Neither calculated nor measured, every value below is a machine-learned model's estimate of what the named method would find. Some random noise has been added.

Property: work of separation (relaxed, with the impurity staying on whichever surface gives the lower energy); system: an overlayer of Ta(110) on Ti-ended 211 MAX-type Ti2AlN(0001) with a sheet density of 5.2e14 N atoms per cm² at the buried interface (remark: not checked against measurements); estimated r2SCAN value: 5.0 J/m².
[estimated HSE06] The binding energy (cost of moving the two defects far apart, all species neutral) for C occupying one Mo site and the Mo adatom side by side in monolayer MoSe2 is 5.4 eV.
The predicted binding energy (neutral pair relative to its separate neutral parts, positive if bound) for one Al atom in place of a host B atom in the first coordination shell of interstitial Zr in BAs (F-43m), using estimated HSE06, is 0.5 eV.
The estimated HSE06 functional places the binding energy (drop in energy from two distant neutral defects to one neutral pair) for a complex of Co at an interstitial site and substitutional Sn at nearest-neighbour separation in silicon at 0.2 eV.
In estimated r2SCAN, the segregation energy (dopant energy at the best interface site minus that inside the semiconductor) associated with an interface between RhSi (FeSi type) and Si(001) containing an extra Cu atom between lattice sites (remark: an idealized interface) is -2.0 eV.
If estimated r2SCAN is used for a substitutional Ga atom at the boundary between Si(001) and a film of amorphous Y0.8Al0.2O1.5 (remark: an idealized interface; a learned potential made the glass), the resulting segregation energy (minimum dopant energy over interface sites minus its energy within the semiconductor) is -0.2 eV.
System: SiGe, ordered as zinc blende (the real alloy is random) containing one F atom in an interstitial position and N occupying one Si site as nearest neighbours; functional: estimated HSE06; binding energy (neutral pair relative to its separate neutral parts, positive if bound): 1.96 eV.
For a system consisting of an interstitial Zn atom added to the S2V cluster in germanium, the estimated HSE06 capture energy (drop in energy on adding one neutral interstitial to the neutral cluster) is 3.54 eV.
Property: defect-pair binding energy; system: substitutional Fe on the Be site with substitutional F on the O site as its nearest neighbour in wurtzite BeO (remark: all defects neutral); estimated HSE06 value: 1.58 eV.
[estimated HSE06] The neutral binding energy (referenced to the two isolated neutral defects, positive if pairing is favoured) for the nearest-neighbour pair of Ti at a site normally held by Ge and interstitial C in germanium is 2.1 eV.
For interstitial Cr at the boundary between Ge(110) and a film of ErSi (remark: an idealized interface), we find the estimated r2SCAN segregation energy (minimum dopant energy over interface sites minus its energy within the semiconductor) to be -3.14 eV.
For a complex of the Sb-on-O substitution and substitutional H on the O site at nearest-neighbour separation in Hf0.5Zr0.5O2 in hafnia's polar orthorhombic form, with Hf and Zr in alternate (001) planes, estimated HSE06 gives the pair binding energy (neutral charge states, negative if unbound) as 0.3 eV.
Estimated interfacial work of separation (both surfaces relaxed, impurity retained by the one that binds it more strongly) for MgB-ended aluminium diboride-type MgB2(10-14) coated with Bi(0001), with F at 2.00 monolayer coverage at the boundary (remark: this method has passed no lab check, and failed one on pairs that react) (estimated r2SCAN+rVV10): about 0.6 J/m².
For the Cu(001)/aluminium diboride-type MgB2(10-11) boundary decorated with N at a dose of 1.2e15 cm^-2 (remark: this method has passed no lab check, and failed one on pairs that react), the work of separation after relaxation expected from estimated r2SCAN+rVV10 is about 1.2 J/m².
The table lists the estimated HSE06 complex binding energy (sum of the two neutral formation energies minus that of the neutral pair) for Te occupying one S site with the Mn_i defect as its nearest neighbour in MoS2 (P63/mmc) as -0.2 eV.
Estimated HSE06 | the Ag interstitial paired with Ga occupying one Si site at nearest-neighbour distance in silicon | defect binding energy (pair and separate parts all uncharged, positive means bound) | about 1.5 eV
The estimated r2SCAN number for the interface segregation energy of H at an interstitial site placed at the amorphous La0.6Al0.4O1.5-on-Ge(001) interface (remark: an idealized interface; a learned potential made the glass) is about -1.6 eV.
